Compound  Space group  Method  r2SCAN-calculated average linear thermal expansivity at T = 300 K [10⁻⁶/K]
TaBaN2  R-3m  ML-r2SCAN, quasi-harmonic to first order  11.4